Machine-learning estimates, not calculations

NbRu (111) on top of Pd13Te3 (111) / ML-r2SCAN+rVV10 / interfacial work of separation: 4.7 J/m^2